Estimates from a network trained on simulations (not simulated directly)

Compound; Theory; Remark; Work of separation (WoS) [J/m²]
interface between Rh(001) and C-terminated MoC(0001); ML-r2SCAN+rVV10; this method failed a lab check; 6.28
interface between Cu3Au(111) and InTaO4(010); ML-r2SCAN+rVV10; this method failed a lab check; 1.20
interface between TiAl(101) and corundum-type In2O3(0001); ML-r2SCAN+rVV10; this method failed a lab check; 2.36
Pb(111) on MoB(112) (α-MoB structure); ML-r2SCAN+rVV10; this method failed a lab check; 1.68
interface between Cd(0001) and Y2SiO5(001); ML-r2SCAN+rVV10; this method failed a lab check; 0.68
Pt3Sn(111) on LiCl(110) (rock salt structure); ML-r2SCAN+rVV10; this method failed a lab check; 0.54
interface between Nb(110) and VN(110); ML-r2SCAN+rVV10; this method failed a lab check; 4.39
interface between Ag(001) and Re-terminated ReB2(0001); ML-r2SCAN+rVV10; this method failed a lab check; 2.84